1. BaVAsO (P-3m1): ML-hybrid DFT (HSE06) estimated band gap 0.04 eV
2. BiCuS₂(001) [Pnma]/TmNiSb(100) [F4̄3m] junction: ML-r²SCAN+rVV10 with HSE06 band edges (remark: 4f levels left out) valence offset (film less substrate) -1.12 eV
3. GeTa2O7 (Pnma): ML-r²SCAN+rVV10 mean electron mass 0.89 electron masses
4. (010) Br₇MoTc surface (P1̄, #2): ML-DFT (r2SCAN) ionization potential 6.39 eV